Estimates, from a fitted model

# ML-estimated highest phonon frequency [cm⁻¹]; ML-estimated enthalpy of formation from the elements [eV/at.]; ML-estimated average atomic volume [Å³]; ML-estimated heat conductivity [W/mK]; ML-estimated Debye characteristic temperature [K]
MgMn7O12 is 662 -2.13 10.13 5.3 558
CNNaO7Si3 is 1616 -2.47 12.89 1.96 507
KCuAu2 is 216 -0.15 22.9 31.4 158
Nb6O25P3V is 1178 -2.69 13.40 2.47 479
AgScTe2 is 212 -0.92 26.8 1.00 184
Mn2S4Ti is 366 -1.21 18.53 1.55 351
Mo0.65W0.35 is 262 -0.03 15.63 138 420
Ba3Br2Ge is 143 -1.68 39.3 0.80 168
I2O7 is 910 -0.14 14.39 5.6 275
Br2F6Si is 835 -1.96 17.44 1.55 191
Al2Cl6Rb2 is 438 -1.88 28.8 0.94 175
Be2NbO6Y is 980 -3.25 10.63 3.91 603
KNi3O12 is 912 -0.55 13.41 4.17 336
Dy3La2O15V3 is 892 -3.31 13.92 3.26 379
tetragonal Ba0.95Sr0.05Fe2As2 (space group I4/mmm, No. 139) is 266 -0.62 20.5 2.39 291
CsK2MgMn2Sb3 is 271 -0.51 32.6 1.49 174